Predictions of a model fitted to DFT for materials that may not exist

We ran ML-DFT-r2SCAN on Pt14In12Hf5Ca6Ba3 (P3m1) and found that its r.m.s. Fermi speed is 3.53 ×10⁵ m/s.